formula  space group  method  predicted band gap [eV]
Ba3Cr2Ta6O21  No. 15  ML-HSE06 hybrid DFT  4.14
CaTiNb2RuO10  No. 65  ML-HSE06 hybrid DFT  1.64
InV2F9  No. 164  ML-HSE06 hybrid DFT  3.31
Lu2MgO4  Pnma  ML-DD-RSH-CAM with spin-orbit coupling  6.73
AsIO4  No. 15  ML-HSE06 hybrid DFT  3.66
Ca3ScNbAlGe4  No. 44  ML-HSE06 hybrid DFT  0.00
In8Mg4Ge4SbTe15  No. 8  ML-HSEsol  0.04
Bi12I2Br4O15  No. 2  ML-HSE06 hybrid DFT  2.94